Machine-learning estimates (not first-principles results)

[ML-DFT-r2SCAN] La2Cu3SnO4 [P-4m2]: ω_p = 3.43 eV
[ML-DFT-r2SCAN] RhCuZn2 [I4/mmm]: ω_p = 6.34 eV
[ML-DFT-r2SCAN] FeRh2Cd [Fm-3m]: ω_p = 5.00 eV
[ML-r²SCAN+U] Sr3Mn2MoO9 [P-3m1]: ω_p = 1.22 eV
[ML-r²SCAN, from the Fermi surface] NdCaSb2 [Pbcm]: average plasma frequency ω_p = 2.60 eV
[ML-r²SCAN, from the Fermi surface] HfTa3Se6 [P63/mcm]: average plasma frequency ω_p = 1.84 eV
[ML-DFT-r2SCAN] Ir5Si3 [I4cm]: ω_p = 2.80 eV
[ML-DFT-r2SCAN] Y4In5Co8Sn3 [P2/m]: ω_p = 1.93 eV
[ML-DFT-r2SCAN] Rh2ZnIn [Fm-3m]: ω_p = 5.76 eV
[ML-DFT-r2SCAN] Ti3Rh2Cu [Cmmm]: ω_p = 3.85 eV
[ML-DFT-r2SCAN] Ca7Mg10Ga15Au12 [R3m]: ω_p = 3.59 eV
[ML-DFT-r2SCAN] ScFePd6 [P4/mmm]: ω_p = 4.16 eV
[ML-r²SCAN+rVV10] CeVSb3 [Pbcm]: ω_p = 2.60 eV
[ML-DFT-r2SCAN] Sr2Ni3CoSn4 [Pmc21]: ω_p = 2.72 eV
[ML-DFT-r2SCAN] Sc6PS4 [Cmcm]: ω_p = 2.39 eV
[ML-DFT-r2SCAN] La6AgPd4Pt2Pb [C2/m]: ω_p = 2.57 eV